This document contains no calculations or measurements, only machine-learned estimates of what each named method would give. Some random noise has been added.

The ML-estimated r2SCAN number for the bulk-to-interface transfer energy (dopant energy at the best interface site minus that in the semiconductor) of interstitial Co at the interface of Si(111) with an overlayer of Lu₃Si₅ (remark: an idealized interface) is -1.6 eV.
For the Zr interstitial at the interface that Ge(001) forms with TiSi₂ (C54) (remark: an idealized interface), the segregation energy (minimum dopant energy over interface sites minus its energy within the semiconductor) expected from ML-estimated r2SCAN is -3.32 eV.
In the case of Co at an interstitial site placed at the PtGe₂-on-Si(110) interface (remark: an idealized interface), the segregation energy per atom (most stable interface position minus a position inside the semiconductor) from ML-estimated r2SCAN is -1.60 eV.
For As on the Si sublattice in the interfacial region of a-La₂O₃/Si(001) (remark: an idealized interface; a learned potential made the glass), the ML-estimated r2SCAN interface segregation energy (lowest-energy interface site minus semiconductor bulk site) is -0.35 eV.
In this work, the segregation energy (energy change on moving the dopant from inside the semiconductor to its most stable interface site) for the N_Ge substitutional defect where TaSi₂ (CrSi2 type) meets Ge(110) (remark: an idealized interface) at the ML-estimated r2SCAN level is -2.3 eV.
System: an extra Pd atom between lattice sites at the boundary between Si(001) and a film of CaBi₂ (relaxed from COD 7226121) (remark: an idealized interface); functional: ML-estimated r2SCAN; energy of segregation (dopant at the optimal interface site minus dopant in the semiconductor): -1.4 eV.
In the ML-estimated r2SCAN description of an interface between PdGa₅ (relaxed from COD 1522867) and Si(110) containing Zn on the Si sublattice (remark: an idealized interface), the dopant segregation energy (positive if the dopant prefers the semiconductor interior to every interface site) is -1.42 eV.
What does ML-estimated r2SCAN give for the dopant segregation energy of the Cu (fcc)/SiGe(110) heterointerface hosting the Ni_i defect (remark: an idealized interface)? -1.23 eV.
According to ML-estimated r2SCAN, the minimum segregation energy (interface minus semiconductor interior, at the most favourable site) for a single Pd interstitial in the interfacial region of a-TiO₂/Ge(001) (remark: an idealized interface; a learned potential made the glass) equals -0.6 eV.
The ML-estimated r2SCAN result for the interfacial segregation energy of one Au atom in an interstitial position where Mo₂C (ζ-Fe2N type) meets Si(110) (remark: an idealized interface) is -2.4 eV.
[ML-estimated r2SCAN] The interfacial segregation energy for C at a site normally held by Si at the interface between Pb and SiGe(110) (remark: an idealized interface) is -0.2 eV.
